{"formula": "hexagonal Th2AuGa3", "sg": "P63/mmc, no. 194", "xc": "ML-r²SCAN", "volume-normalized absorption cross section of a small nanosphere in water (700–1350 nm) [μm²/μm³]": 3.81}
{"formula": "rhombohedral PtAg2Au", "sg": "R-3m, no. 166", "xc": "ML-r²SCAN", "volume-normalized absorption cross section of a small nanosphere in water (700–1350 nm) [μm²/μm³]": 4.17}
{"formula": "monoclinic Zn2InSbIr2Pd2", "sg": "Pm, no. 6", "xc": "ML-r²SCAN", "volume-normalized absorption cross section of a small nanosphere in water (700–1350 nm) [μm²/μm³]": 6.04}
{"formula": "NGe3Mn8", "sg": "R-3m", "xc": "ML-r²SCAN", "volume-normalized absorption cross section of a small nanosphere in water (700–1350 nm) [μm²/μm³]": 5.15}
{"formula": "rhombohedral Ba3CaPt8", "sg": "R3m, no. 160", "xc": "ML-r²SCAN", "volume-normalized absorption cross section of a small nanosphere in water (700–1350 nm) [μm²/μm³]": 4.73}
{"formula": "monoclinic BaHf4S8", "sg": "C2/m, no. 12", "xc": "ML-r2SCAN+rVV10", "volume-normalized absorption cross section of a small nanosphere in water (700–1350 nm) [μm²/μm³]": 13.6}
{"formula": "orthorhombic SrAg2In3", "sg": "Cmcm, no. 63", "xc": "ML-r²SCAN", "volume-normalized absorption cross section of a small nanosphere in water (700–1350 nm) [μm²/μm³]": 3.34}
{"formula": "cubic MgCoNiAg", "sg": "F-43m, no. 216", "xc": "ML-r²SCAN", "volume-normalized absorption cross section of a small nanosphere in water (700–1350 nm) [μm²/μm³]": 4.72}
{"formula": "cubic ScNiPtIn", "sg": "F-43m, no. 216", "xc": "ML-r²SCAN", "volume-normalized absorption cross section of a small nanosphere in water (700–1350 nm) [μm²/μm³]": 6.60}
{"formula": "monoclinic UNiSi", "sg": "C2/m, no. 12", "xc": "ML-r²SCAN", "volume-normalized absorption cross section of a small nanosphere in water (700–1350 nm) [μm²/μm³]": 4.18}
{"formula": "hexagonal Ti4InC2S", "sg": "P-6m2, no. 187", "xc": "ML-r²SCAN", "volume-normalized absorption cross section of a small nanosphere in water (700–1350 nm) [μm²/μm³]": 5.29}
{"formula": "tetragonal SrIr4Sn4", "sg": "I4/m, no. 87", "xc": "ML-r²SCAN", "volume-normalized absorption cross section of a small nanosphere in water (700–1350 nm) [μm²/μm³]": 5.71}
{"formula": "orthorhombic MgGa2Ag2Pd2", "sg": "Pmmn, no. 59", "xc": "ML-r²SCAN", "volume-normalized absorption cross section of a small nanosphere in water (700–1350 nm) [μm²/μm³]": 2.95}
{"formula": "monoclinic Sc6AuSe3S2", "sg": "C2/m, no. 12", "xc": "ML-r²SCAN", "volume-normalized absorption cross section of a small nanosphere in water (700–1350 nm) [μm²/μm³]": 7.51}
{"formula": "tetragonal CrCd9W3Au6", "sg": "I4mm, no. 107", "xc": "ML-r²SCAN", "volume-normalized absorption cross section of a small nanosphere in water (700–1350 nm) [μm²/μm³]": 4.06}
{"formula": "orthorhombic Sc3NiGe", "sg": "Fmmm, no. 69", "xc": "ML-r²SCAN", "volume-normalized absorption cross section of a small nanosphere in water (700–1350 nm) [μm²/μm³]": 6.13}